ML-r2SCAN+rVV10 gives a VN (100) contact to monolayer GeS a work per unit area to rigidly separate the interface of 0.80 J/m2.
ML-DD-RSH-CAM gives a nitrogen-on-tellurium substitution in HgCu2SiTe2S2 (C2) (remark: further charges may be stable) a transition level ε(0/-1) measured from the VBM of 0.16 eV.